Estimates for ideal, clean interfaces

Within estimated r²SCAN+rVV10, cubic CdTe(111)A with a cubic Pd₁₃Te₃(111) overlayer (remark: this method failed a lab check: work of separation) is found to have a work of separation of 1.89 J/m².
Within estimated r²SCAN+rVV10, hexagonal NbAu₂(11-20) with a tetragonal ZrH₂(101) overlayer is found to have a work of separation of 2.92 J/m².